Surrogate-model predictions

crystal & system & theory & remark & +1/0 transition level relative to the CBM (downward) [eV] \\
\hline
wurtzite AlN & substitutional Fe on the Al sublattice beside C in place of one N atom & ML-HSE06 & shallow levels aren't counted & 4.9 \\